These calculated values have been blurred a little, so none is exact.

At the approximate r²SCAN level, the energy relative to the main interface site (in place of Ga, in the second atomic layer of GaAs) for Mg replacing Al or Ga at the interface of Al₀.₅Ga₀.₅As grown on GaAs(001) (1.56×10¹⁴ per cm²) is 0.02 eV.
The approximate HSE value of the binding energy (positive if they attract) (between neutral defects) for tin on the hafnium site next to barium on the hafnium site (SnHf–BaHf) in monoclinic hafnia (P2₁/c) (remark: the host may rearrange around Ba_Hf–Sn_Hf(0); the host may rearrange around Ba_Hf(0)) is 0.53 eV.
Approximate PBE0 puts the transition level above valence band (-2/-3) for the zinc vacancy next to silver on the zinc site (VZn–AgZn) in B4 zinc(II) oxide at about 2.6 eV.
Approximate r²SCAN predicts the activation energy of diffusion for diffusion of the Cu_Ta-V_Ta complex in tantalum metal (Ta) (Im3̄m, bcc) to be 3.53 eV.
When the oxygen interstitial next to the oxygen interstitial (Oᵢ–Oᵢ) in β-silicon nitride (remark: O_i–O_i can rearrange into a lower defect) is treated with approximate HSE, the transition level above valence band (0/-1) is 1.8 eV.
In approximate r2SCAN+rVV10 with HSE06 band edges, the hole barrier associated with the Ta₂GaC (0001) [P6₃/mmc]/CaI₂ (0001) [P3̄m1] interface (remark: this method failed a lab check: a barrier's change between two metals on one substrate) is 2.77 eV.
Modelling aluminum replacing silicon at site 4 (surrounded by 2 Co and 3 Si) in atomic plane 2 of sample 1 of an amorphous Co₀.₅₀Si₀.₅₀ contact on silicon with approximate HSE06 + spin-orbit coupling, one finds that the shift of the electron barrier is about -0.18 eV.
Using approximate HSE, we find that the binding energy (positive if they attract) (between neutral defects) for C on O's site next to interstitial H in beta-Ga2O3 (C2/m) is 1.19 eV.
Based on approximate HSE, the metastable transition level below conduction band (0/-1) for Mg on Ga's site next to S on O's site in β-Ga2O3 (C2/m) is estimated at about 2.4 eV.
Next is a Zn₃Mo₂O₉ (001) [P2₁/m]/RuAl₂ (001) [Fddd] junction, where approximate r2SCAN+rVV10 puts the work of separation at about 1.6 J/m².
The electron barrier from the lower sheet into the upper that approximate r2SCAN+rVV10 with HSE06 band edges assigns to a GaS/GeSe heterobilayer is about -0.21 eV.
Applied to titanium on the hafnium site next to nitrogen on the oxygen site (TiHf–NO) in ferroelectric orthorhombic hafnia, approximate r²SCAN gives the transition level above valence band (-1/-2) as about 3.6 eV.
Evaluating the electron barrier for the interface between ErAs and Ge (100) (remark: this method failed its lab check; 4f levels left out) with approximate r2SCAN with HSE06 band edges gives about 0.03 eV.
For the InAs/GaSb(001) heterojunction with an interfacial Ge_Ga defect (1.33×10¹⁴ per cm²), approximate r²SCAN gives the energy relative to the main interface site (in place of Ga, in the fourth atomic layer of GaSb) as about 0.05 eV.
With approximate PBE0, the transition level below conduction band (-2/-3) for the oxygen vacancy next to a nitrogen-on-oxygen antisite defect (VO–NO) in disilicon dinitride oxide (Si₂N₂O) (Cmc2₁) (remark: at or just beyond a band edge in HSE06) is 0.9 eV.
Approximate r2SCAN+rVV10 puts the work of separation for a Rh (111) [Fm3̄m]/BaAgSb (0001) [P6₃/mmc] junction (remark: this method failed a lab check: work of separation) at about 1.11 J/m².
For a system consisting of N on O's site next to interstitial H in rhombohedral LaAlO3 (R-3c) (remark: the host may rearrange around N_O–H_i(+2)), the approximate r²SCAN transition level above valence band (+4/+2) is 0.44 eV.
The entry for the Ga dopant occupying Si site 1 in layer 4 of an amorphous Ti₀.₅₀(Si,Ge)0.50 contact to Si₀.₅Ge₀.₅ (1 Ge and 3 Si nearest neighbors, sample 4) records the approximate r2SCAN (VASP, relaxed) shift of the electron barrier as 0.52 eV.
